Estimates for ideal, clean interfaces

R-3m KPrO2(10-14) on I-42m Cu2WS4(001) by estimated r2SCAN+rVV10 -> interface separation energy 0.54 J m-2
rhombohedral PtTe(0001) on top of rhombohedral nickel chloride (0001) by estimated r2SCAN+rVV10 (remark: this method failed a lab check: work of separation) -> interface separation energy 0.26 J m-2
cubic aluminum phosphide (110) on top of orthorhombic barium hydride (100) by estimated r2SCAN+rVV10 -> interface separation energy 1.28 J m-2
Cu(111) on HfSi2(111) (C49 structure) by estimated r2SCAN+rVV10 (remark: this method has passed no lab check, and failed one on pairs that react) -> work of interfacial separation per unit area 3.01 J m-2
hexagonal tungsten carbide (10-10) on top of monoclinic magnesium metagermanate (110) by estimated r2SCAN+rVV10 (remark: this method failed a lab check: work of separation) -> interface separation energy 0.82 J m-2
P-31c Ti6O(10-10) on P63/mmc V2GaC(0001) by estimated r2SCAN+rVV10 -> interface separation energy 4.25 J m-2
C49 zirconium disilicide (001) on top of cubic zinc sulfide (110) by estimated r2SCAN+rVV10 (remark: this method failed a lab check: work of separation) -> interface separation energy 0.92 J m-2
tetragonal titanium aluminide (101) on top of tetragonal La<sub>2</sub>Pd<sub>2</sub>O<sub>5</sub>(110) by estimated r2SCAN+rVV10 (remark: this method failed a lab check: work of separation) -> interface separation energy 2.98 J m-2
C15 YNi<sub>2</sub>(110) on top of MAX-phase V<sub>2</sub>GaC(10-10) by estimated r2SCAN+rVV10 -> interface separation energy 2.66 J m-2
hexagonal terbium(10-10) on top of tetragonal BST50(110) [perovskite (100)] by estimated r2SCAN+rVV10 (remark: this method failed a lab check: work of separation) -> interface separation energy 2.64 J m-2
film of Ag₂BaSnSe₄(010) on BaAgSb(0001) by estimated r2SCAN+rVV10 -> interface separation energy 0.61 J m-2
tetragonal Ti<sub>5</sub>Te<sub>4</sub>(100) on top of fcc aluminum(111) by estimated r2SCAN+rVV10 -> interface separation energy 0.58 J m-2